Predictions of a model fitted to DFT for possibly hypothetical materials (not calculations):

Formula, Symmetry, Case, Functional, Remark, Result
orthorhombic KAs(001)/hexagonal BN(0001) heterointerface, -, -, ML-r2SCAN+rVV10 with HSE06 band edges, -, VBM of the film relative to the substrate 4.4 eV
a-(HfO2)0.477(Al2O3)0.136(ZrO2)0.227(SiO2)0.159, -, -, ML-r2SCAN with HSE06's shift, a learned potential made the glass; this method failed a lab check, estimated band gap energy by the Tauc method 5.5 eV
(010)-oriented CsAlTe2 surface, C2/c, -, ML-r2SCAN+rVV10, -, VBM depth below vacuum 4.4 eV
LiTaWO6, R3, -, ML-DFT-r2SCAN, -, bulk elastic modulus 100 GPa
La4N2S3, Pnnm, "(010) surface, from the bulk band edges", ML-DFT-HSE06, -, VBM depth below vacuum 5.0 eV
Cu2Si4As2H3SCl, P-1, -, ML-r2SCAN+rVV10, -, average electron effective mass 0.6 m0
hexagonal Ta2AlC(0001) on rhombohedral MoS2(0001), -, -, ML-r2SCAN+rVV10 with HSE06 band edges, this method failed a lab check, Φ_Bn 0.6 eV
a-Ge6Sb51Te34S9 (at.%), -, -, ML-DFT-r2SCAN, a learned potential made the glass, static dielectric constant 42
stack with a mixed oxide of sodium (75%) and boron (25%) between amorphous SiO2 and amorphous HfO2, -, -, ML-DFT-r2SCAN, a learned potential made the glass; this method failed a lab check; the HfO2 is largely crystalline, V_t shift -1.37 V
Li20Th2Ti3Se20, P-43m, -, ML-r2SCAN and r2SCAN+rVV10, -, electronic contribution to the dielectric constant 4.3
a-(TiO2)0.667(Al2O3)0.193(Nb2O5)0.073(Bi2O3)0.067, -, -, ML-r2SCAN with HSE06's shift, a learned potential made the glass; this method failed a lab check, estimated band gap energy by the Tauc method 4.0 eV
(100)-oriented TaRh3Ge3 surface, Ia-3d, -, ML-DFT-r2SCAN, -, surface formation energy 1.3 J/m²
a-(Ga2O3)0.399(SnO2)0.503(ZnO)0.098, -, -, ML-r2SCAN+rVV10, a learned potential made the glass, E-modulus 126 GPa
ScNiP, P2_1/m, -, ML-DFT-r2SCAN, -, unscreened plasma frequency 1.4 eV
GaAs0.25P0.75/Al0.25Ga0.75P on Ge(110), -, -, ML-HSE06+SOC, this method failed a lab check, CBM of the second layer relative to the first layer 0.0 eV
hcp Lu(10-10) on cubic GaSb(111)A, -, -, ML-r2SCAN+rVV10, this method failed a lab check, work of separation W_sep 2.4 J/m²
a-(GeO2)0.95(SiO2)0.05, -, -, ML-r2SCAN+rVV10, a learned potential made the glass, E-modulus 44 GPa
amorphous Al2Sr2O5 on 4H-SiC, -, -, ML-r2SCAN with hybrid band edges, a learned potential made the glass; this method failed a lab check, "conduction band offset (CBO, barrier for electrons) 0.6 eV"
HfV6Ni2Te12, P-3, -, ML-DFT-r2SCAN, -, bulk elastic modulus 56 GPa
CsLiO, P4/nmm, "Li and Cs on each other's sites, charge: 0", ML-DFT-r2SCAN, -, total energy change on exchanging the positions of two nearby atoms 2.4 eV
a-Co52La6B13H29 (at.%), -, -, ML-DFT-r2SCAN, a learned potential made the glass; the modulus is about 15% above a fully relaxed glass's, E-modulus 128 GPa
Mg3Nb2SbP3O15, P-1, -, ML-r2SCAN+U, -, effective mass of a hole (m*_h) 6 m0
CZGeSe (Cu2ZnGeSe4), I-42m, at a temperature of 300 K, ML-DFT-r2SCAN, -, lattice thermal conductivity κ_pure of isotopically pure material 7 W/m-K
"γ′-Cu3Al(001) on tetragonal FeGa3(111), fit 2", -, -, ML-r2SCAN+rVV10 with HSE06 band edges, this method failed a lab check, Φ_Bn 0.3 eV
crystalline Al3W on a-HfSiO4, -, -, ML-DFT-r2SCAN, a learned potential made the glass; this method failed a lab check, effective work function 4.1 eV
InPuVCl6, P-31c, -, ML-r2SCAN+U, -, enthalpy of formation -1.8 eV per atom
"orthorhombic BeSiN2(010) on tetragonal Zn3P2(100), fit 2", -, -, ML-r2SCAN+rVV10, this method failed a lab check, work of separation W_sep 1.3 J/m²
Nd3Gd3Zn2Si4Ir2, C2/m, -, ML-DFT-r2SCAN, -, enthalpy of formation -0.8 eV per atom
Pt(111)/B-terminated VB2(0001), -, -, ML-r2SCAN+rVV10, this method failed a lab check, work of separation W_sep 3.8 J/m²
ScAu3Al7, R-3c, -, ML-DFT-r2SCAN, -, bulk elastic modulus 116 GPa
K2MgPt2O6, C2/m, temperature: 300, ML-DFT-r2SCAN, -, r2SCAN-BTE orientationally averaged lattice thermal conductivity at room temperature in the isotopically pure limit 11 W/m-K
CoRu3Sb9Te3, R-3, -, ML-DFT-r2SCAN, -, r2SCAN-BTE orientationally averaged lattice thermal conductivity at room temperature in the isotopically pure limit 10 W/m-K